ML-r²SCAN+rVV10 predicts that amorphous Hf44Al33Ta23 oxide (remark: a learned potential made the glass) has a density of 7.48 g/cm3. ML-r²SCAN+rVV10 gives Sn$_{0.56}$Si$_{0.44}$O$_2$ glass (remark: a learned potential made the glass) a density of 4.51 g/cm3. ML-r²SCAN+rVV10 predicts that HfO$_2$-TiO$_2$-PbO-ZrO$_2$ glass (24 mol% TiO$_2$, 10 mol% PbO and 10 mol% ZrO$_2$, balance HfO$_2$) (remark: a learned potential made the glass) has a density of 7.76 g/cm3. ML-r²SCAN+rVV10 predicts that amorphous B77Al23 oxynitride with 23% N (remark: a learned potential made the glass) has a density of 2.17 g/cm3. ML-DFT (r2SCAN) predicts that B$_7$Fe$_{85}$La$_5$Ta$_3$ glass (remark: a learned potential made the glass) has a density of 7.75 g/cm3. ML-r²SCAN+rVV10 predicts that Y$_{0.68}$Si$_{0.32}$O$_x$N$_y$ glass (N/(N+O) = 0.76) (remark: a learned potential made the glass) has a density of 4.64 g/cm3. ML-r²SCAN+rVV10 gives TeO$_2$-Al$_2$O$_3$-MgO glass (22 mol% Al$_2$O$_3$ and 18.3 mol% MgO, balance TeO$_2$) (remark: a learned potential made the glass) a density of 4.58 g/cm3. ML-r²SCAN+rVV10 predicts that TiO$_2$-Y$_2$O$_3$-SnO$_2$ glass (20 mol% SnO$_2$ and 11.1 mol% Y$_2$O$_3$, balance TiO$_2$) (remark: a learned potential made the glass) has a density of 4.76 g/cm3.